According to ML-r2SCAN + spin-orbit coupling, CdMgCaCl₆ (#163) has a linear spin-splitting coefficient for holes of 0.0000 eV Å. At the ML-r2SCAN + spin-orbit coupling level, AgGeF5 (C2/c) shows a linear spin-splitting coefficient for holes of 0.0000 eV Å. According to ML-r2SCAN + spin-orbit coupling, InNaGeS₄ (#82) has a linear spin-splitting coefficient for holes of 0.1044 eV Å. At the ML-r2SCAN + spin-orbit coupling level, Gd12Ta2Te3O20 (Pnma) shows a linear spin-splitting coefficient for holes of 0.0000 eV Å.